Machine-learning estimates, not calculations

| crystal | method | remark | separation work [J/m2] |
|---|---|---|---|
| Pm-3m NdCd(100) on P42/n Hf3Ge(100) | estimated r2SCAN+rVV10 | - | 2.99 |
| CoSi2(111) [Fm-3m] on a Ra(110) [Im-3m] substrate | estimated r2SCAN+rVV10 | - | 1.69 |
| P6/mmm VB2(10-12) on Pm-3m VRh3(100) | estimated r2SCAN+rVV10 | - | 5.17 |
| MgO2H2(0001) [P-3m1] on a CaMg2Sb2(0001) [P-3m1] substrate | estimated r2SCAN+rVV10 | - | 0.6 |
| YIr2(111) [Fd-3m] on a Pb(100) [Fm-3m] substrate | estimated r2SCAN+rVV10 | - | 2.46 |
| TaTe4(100) [P4/mcc] on an InSb(100) [F-43m] substrate | estimated r2SCAN+rVV10 | this method failed a lab check: work of separation | 0.89 |
| PaAs(100) [Fm-3m] on a Ca2AsI(10-14) [R-3m] substrate | estimated r2SCAN+rVV10 | this method failed a lab check: work of separation | 0.59 |
| WN(0001) [P-6m2] on a Sr(10-10) [P6_3/mmc] substrate | estimated r2SCAN+rVV10 | - | 4.22 |
| P-3m1 Ti2O(10-10) on Cmcm Zr3AlN(001) | estimated r2SCAN+rVV10 | - | 3.75 |
| Ti2InN(0001) [P6_3/mmc] on a Pt2Si(101) [I4/mmm] substrate | estimated r2SCAN+rVV10 | - | 4.45 |
| Ni3N(0001) [P6_322] on a SrZn2P2(0001) [P-3m1] substrate | estimated r2SCAN+rVV10 | this method failed a lab check: work of separation | 2.43 |
| CoF2(100) [P4_2/mnm] on a ZnF2(110) [P4_2/mnm] substrate | estimated r2SCAN+rVV10 | - | 0.85 |
| ScGe(010) [Cmcm] on a NiCl2(0001) [R-3m] substrate | estimated r2SCAN+rVV10 | this method failed a lab check: work of separation | 0.4 |
| WC(10-11) [P-6m2] on a Pt2Si3(10-10) [P6_3/mmc] substrate | estimated r2SCAN+rVV10 | - | 3.25 |
| Fm-3m Co2FeSi(111) on Ccce AuSn4(001) | estimated r2SCAN+rVV10 | - | 2.83 |
| SrO(100) [Fm-3m] on a XeF2(101) [I4/mmm] substrate | estimated r2SCAN+rVV10 | - | 0.48 |
| Au(100) [Fm-3m] on a CaNb2O4(100) [Pbcm] substrate | estimated r2SCAN+rVV10 | this method failed a lab check: work of separation | 1.63 |
| Mo3Ga(100) [Pm-3n] on a La(111) [Fm-3m] substrate | estimated r2SCAN+rVV10 | - | 3.21 |
| LiPd(0001) [P-6m2] on a SiO2(10-11) [P3_221] substrate | estimated r2SCAN+rVV10 | this method failed a lab check: work of separation | 3.19 |
| CuTe(001) [Pmmn] on a NbAs(001) [I4_1md] substrate | estimated r2SCAN+rVV10 | - | 2.21 |
| V2AlC(0001) [P6_3/mmc] on a Si2N2O(100) [Cmc2_1] substrate | estimated r2SCAN+rVV10 | this method failed a lab check: work of separation | 3.91 |
| ThRh3(110) [Pm-3m] on an YSi2(001) [I4_1/amd] substrate | estimated r2SCAN+rVV10 | - | 4.81 |
| Sc5Si3(0001) [P6_3/mcm] on a K2O(111) [Fm-3m] substrate | estimated r2SCAN+rVV10 | this method failed a lab check: work of separation | 1.83 |
| HfGe2(010) [Cmcm] on a Ta4AlC3(0001) [P6_3/mmc] substrate | estimated r2SCAN+rVV10 | - | 4.32 |
| FeB(110) [Pnma] on a Th2N2Te(103) [I4/mmm] substrate | estimated r2SCAN+rVV10 | this method failed a lab check: work of separation | 1.77 |
| P4/mbm YB4(001) on Pm-3m Ni3Si(110) | estimated r2SCAN+rVV10 | - | 4.31 |
| Pm-3m LaSn3(100) on Fm-3m K2PtCl6(110) | estimated r2SCAN+rVV10 | this method failed a lab check: work of separation | 1.64 |
| Im-3m Cr(110) on R-3m RbHoSe2(0001) | estimated r2SCAN+rVV10 | this method failed a lab check: work of separation | 0.33 |
| Pm-3m NdCd(110) on I4/mcm Mo2B(001) | estimated r2SCAN+rVV10 | - | 3.11 |
| I4/m Ti5Te4(100) on I-42m Cu2ZnGeS4(110) | estimated r2SCAN+rVV10 | this method failed a lab check: work of separation | 0.59 |
| I4/mmm TiAl3(112) on C2/m Hf2Te(100) | estimated r2SCAN+rVV10 | - | 2.08 |
| NbB(001) [Cmcm] on a Ni3Sn4(20-1) [C2/m] substrate | estimated r2SCAN+rVV10 | - | 3.19 |